According to ML-DFT-r2SCAN, cubic AcScO3 (Pm-3m) has a total (electronic + ionic) dielectric constant of 54.1.
At the ML-DFT-r2SCAN level, the As–Mg antisite pair in trigonal HoMgNi2As2 (P-3m1) (charge: 0) shows a swap energy ΔE_swap for two nearby atoms of 2.80 eV.
According to ML-DFT-r2SCAN, the (0001) surface of hexagonal YGeC3 (P6/mmm) has a surface energy γ of 0.25 J/m2.
According to ML-DFT-r2SCAN, SiO2/HfO2 (amorphous, oxide dipole layer with Al/Mg = 50/50) (remark: a learned potential made the glass; this method failed a lab check; the HfO2 is largely crystalline) has a Vth change of -0.129 V.